Estimates from a network trained on simulations for known or invented materials:

ML-DFT-r2SCAN run on Tm₂MoO₆ (C2/c) finished: effective mass of holes = 2.25 m0
ML-DFT-r2SCAN run on B₈O (Pm) finished: effective mass of holes = 0.56 m0
ML-r2SCAN+rVV10 run on LaSeI (Pmmn) finished: effective mass of holes = 1.22 m0
ML-r2SCAN+rVV10 run on Cs2Sc2Ga2Te5Se2 (P1) finished: effective mass of holes = 0.70 m0